A fitted model's guesses for real and hypothetical materials (not calculations):

ML-r2SCAN run on CdMg4Se5 (space group I-4), temperature: 300 finished: mean lattice thermal conductivity with one isotope of each element at 300 K by the Boltzmann equation in r2SCAN = 8.2 W/(m K)
ML-r²SCAN+rVV10 run on Ge2SnTe6 (space group C2/c) finished: mean lattice thermal conductivity with one isotope of each element at 300 K by the Boltzmann equation in r2SCAN = 0.54 W/(m K)
ML-r2SCAN run on Rb2Sr(TeO3)2 (space group R-3m), temperature: 300 finished: mean lattice thermal conductivity with one isotope of each element at 300 K by the Boltzmann equation in r2SCAN = 1.04 W/(m K)
ML-r2SCAN run on Rb2AuH3 (space group C2/c), at 300 K finished: isotopically pure lattice thermal conductivity = 0.77 W/(m K)
ML-r²SCAN+rVV10 run on BaMn3S4 (space group Pa-3), 300 K finished: isotopically pure lattice thermal conductivity = 1.58 W/(m K)
ML-r²SCAN+rVV10 run on Zn3CdTe4 (space group P-43m) finished: mean lattice thermal conductivity with one isotope of each element at 300 K by the Boltzmann equation in r2SCAN = 8.0 W/(m K)
ML-r²SCAN+U run on Co2O(PO4) (space group C2/c), at 300 K finished: isotopically pure lattice thermal conductivity = 6.3 W/(m K)
ML-r2SCAN run on Ba3Li4Si2SO12 (space group P-1), 300 K finished: isotopically pure lattice thermal conductivity = 1.58 W/(m K)
ML-r2SCAN run on Be2VN3 (space group Cmc21), 300 K finished: isotopically pure lattice thermal conductivity = 50 W/(m K)
ML-r²SCAN+rVV10 run on Ge2SAs2 (space group Cc) finished: mean lattice thermal conductivity with one isotope of each element at 300 K by the Boltzmann equation in r2SCAN = 7.3 W/(m K)
ML-r2SCAN run on LaBiSnS5 (space group P-1), at 300 K finished: isotopically pure lattice thermal conductivity = 1.41 W/(m K)
ML-r2SCAN run on MgGaPSe (space group R3m) finished: mean lattice thermal conductivity with one isotope of each element at 300 K by the Boltzmann equation in r2SCAN = 27.6 W/(m K)
ML-r2SCAN run on Mg2CoCr3S8 (space group R-3m), at 300 K finished: isotopically pure lattice thermal conductivity = 19.0 W/(m K)
ML-r²SCAN+rVV10 run on RbLiCdTe2 (space group I-4m2) finished: mean lattice thermal conductivity with one isotope of each element at 300 K by the Boltzmann equation in r2SCAN = 1.07 W/(m K)
ML-r²SCAN+rVV10 run on ZnSnSbP (space group I212121), temperature: 300 finished: mean lattice thermal conductivity with one isotope of each element at 300 K by the Boltzmann equation in r2SCAN = 14.1 W/(m K)
ML-r2SCAN run on HgGa2SiAs4 (space group I-42m), 300 K finished: isotopically pure lattice thermal conductivity = 5.4 W/(m K)
ML-r2SCAN run on MgNb2Co3Bi3 (space group P-1), temperature: 300 finished: mean lattice thermal conductivity with one isotope of each element at 300 K by the Boltzmann equation in r2SCAN = 5.7 W/(m K)
ML-r²SCAN+rVV10 run on GeGaAlSe4 (space group I-4) finished: mean lattice thermal conductivity with one isotope of each element at 300 K by the Boltzmann equation in r2SCAN = 3.6 W/(m K)
ML-r²SCAN+rVV10 run on C11H9Cl2NO6 (space group P-1), 300 K finished: isotopically pure lattice thermal conductivity = 1.42 W/(m K)
ML-r2SCAN run on Gd2Ge2O7 (space group C2/m), 300 K finished: isotopically pure lattice thermal conductivity = 4.7 W/(m K)
ML-r2SCAN run on Sr2Sb2MgHf3O12 (space group P1) finished: mean lattice thermal conductivity with one isotope of each element at 300 K by the Boltzmann equation in r2SCAN = 2.33 W/(m K)
ML-r²SCAN+U+rVV10 run on CrBr3 (space group P4/mmm), 300 K finished: isotopically pure lattice thermal conductivity = 4.2 W/(m K)
ML-r²SCAN+rVV10 run on BaMg2SbAs (space group R3m), 300 K finished: isotopically pure lattice thermal conductivity = 5.7 W/(m K)
ML-r2SCAN run on SrMgIn2Ga2O8 (space group P-1) finished: mean lattice thermal conductivity with one isotope of each element at 300 K by the Boltzmann equation in r2SCAN = 3.8 W/(m K)
ML-r2SCAN run on Ba2SrSeO6 (space group C2/m), temperature: 300 finished: mean lattice thermal conductivity with one isotope of each element at 300 K by the Boltzmann equation in r2SCAN = 1.19 W/(m K)
ML-r²SCAN+rVV10 run on K4FeTe3 (space group Pnma), temperature: 300 finished: mean lattice thermal conductivity with one isotope of each element at 300 K by the Boltzmann equation in r2SCAN = 0.53 W/(m K)
ML-r2SCAN run on Na7Al19GaAg7Te37 (space group I-42m), temperature: 300 finished: mean lattice thermal conductivity with one isotope of each element at 300 K by the Boltzmann equation in r2SCAN = 0.66 W/(m K)
ML-r²SCAN+rVV10 run on PaFeSb (space group F-43m) finished: mean lattice thermal conductivity with one isotope of each element at 300 K by the Boltzmann equation in r2SCAN = 9.4 W/(m K)
ML-r2SCAN run on MgAlAsTe (space group Pca21), temperature: 300 finished: mean lattice thermal conductivity with one isotope of each element at 300 K by the Boltzmann equation in r2SCAN = 13.1 W/(m K)
ML-r2SCAN run on KYC8O8 (space group P4/mcc), at 300 K finished: isotopically pure lattice thermal conductivity = 2.89 W/(m K)
ML-r²SCAN+U run on Ca4Hf3Ti4GeP12O48 (space group P21), 300 K finished: isotopically pure lattice thermal conductivity = 1.17 W/(m K)
ML-r2SCAN run on KLaSnIrO6 (space group P-1), temperature: 300 finished: mean lattice thermal conductivity with one isotope of each element at 300 K by the Boltzmann equation in r2SCAN = 4.3 W/(m K)